# Machine-learning estimates for possibly hypothetical materials

ML-HSE06 hybrid DFT gives a vacant Al site in AlGa2N3 (space group Cmc21, #36) (remark: further charges may be stable) an ε(+/0) − Ev of 1.50 eV. ML-HSE06 hybrid DFT predicts that interstitial P in ZnGeP2 (space group I-42d, #122) (remark: further charges may be stable) has an ε(+/0) − Ev of 0.85 eV. ML-HSE06 hybrid DFT gives Ni replacing Se in AgCuCdGeSe4 (space group I-4, #82) (remark: further charges may be stable) an ε(+/0) − Ev of 0.29 eV. ML-DD-RSH-CAM predicts that a vacant O site in C7H10NO6P (space group P-1, #2) (remark: further charges may be stable) has an ε(+/0) − Ev of 2.80 eV. ML-HSE06 hybrid DFT predicts that Ta replacing Ti in BaTiO3 (space group R3m, #160) (remark: further charges may be stable) has an ε(+/0) − Ev of 3.58 eV. ML-HSE06 hybrid DFT predicts that N on Cr's site in CrO3 (space group P21/m) (remark: further charges may be stable) has an ε(+/0) − Ev of 1.32 eV. ML-r2SCAN with HSE06 band edges gives Co replacing Ge in Ge5Si11 (space group Cm, #8) (remark: further charges may be stable) an ε(+/0) − Ev of 0.13 eV. ML-DD-RSH-CAM gives a H interstitial in BeGaAlSe4 (space group I-4, #82) (remark: further charges may be stable) an ε(+/0) − Ev of 2.06 eV. ML-r2SCAN+rVV10 with HSE06 band edges predicts that Br on Se's site in HfSe3 (space group P21/m) (remark: further charges may be stable) has an ε(+/0) − Ev of 0.91 eV. ML-HSE06 hybrid DFT predicts that Si replacing Al in AlPS4 (space group P-42c, #112) (remark: further charges may be stable) has an ε(+/0) − Ev of 2.40 eV. ML-HSE06 hybrid DFT gives Pb replacing Bi in Ba2BiInS5 (space group Cmc21, #36) (remark: further charges may be stable) an ε(+/0) − Ev of 0.51 eV. ML-HSE06 hybrid DFT gives F replacing O in Fe2W3O8 (space group P63mc, #186) (remark: further charges may be stable) an ε(+/0) − Ev of 1.43 eV. ML-HSE06 hybrid DFT predicts that C replacing N in AlN (space group P63mc, #186) (remark: further charges may be stable) has an ε(+/0) − Ev of 0.77 eV. ML-r2SCAN with HSE06 band edges gives Br replacing O in Na2AlSi3ON5 (space group P31, #144) (remark: further charges may be stable) an ε(+/0) − Ev of 4.24 eV. ML-r2SCAN with HSE06 band edges predicts that C replacing N in Mn2InPN4 (space group Pmn21, #31) (remark: further charges may be stable) has an ε(+/0) − Ev of 0.15 eV. ML-r2SCAN with HSE06 band edges gives interstitial Mg in MgSnTe3 (space group R3c) (remark: further charges may be stable) an ε(+/0) − Ev of 0.54 eV. ML-r2SCAN+rVV10 with HSE06 band edges predicts that a Se antisite on the Ge site in MgGeSe2 (space group R-3m, #166) (remark: further charges may be stable) has an ε(+/0) − Ev of 0.10 eV. ML-r2SCAN with HSE06 band edges gives interstitial Ca in Ca2NiN2 (space group I4/mmm, #139) (remark: further charges may be stable) an ε(+/0) − Ev of 1.81 eV. ML-HSE06 hybrid DFT predicts that Zn replacing Li in Na2LiAlP2 (space group Cmce, #64) (remark: further charges may be stable) has an ε(+/0) − Ev of 2.29 eV. ML-HSE06 hybrid DFT gives Br replacing Te in As2SeTe2 (space group P21/c, #14) (remark: further charges may be stable) an ε(+/0) − Ev of 0.90 eV. ML-HSE06 hybrid DFT predicts that a Zr antisite on the Nd site in Nd2Zr6H15F15 (space group R3m, #160) (remark: further charges may be stable; 4f levels left out) has an ε(+/0) − Ev of 2.51 eV. ML-r2SCAN+rVV10 with HSE06 band edges predicts that a H interstitial in Cu2CdGeTe4 (space group I-42m, #121) (remark: further charges may be stable) has an ε(+/0) − Ev of 0.55 eV. ML-r2SCAN+rVV10 with HSE06 band edges predicts that a vacant S site in KYMg2S4 (space group P-3m1, #164) (remark: further charges may be stable) has an ε(+/0) − Ev of 2.75 eV. ML-HSE06 hybrid DFT predicts that interstitial N in C7H9AuN4S2 (space group P-1, #2) (remark: further charges may be stable) has an ε(+/0) − Ev of 0.88 eV.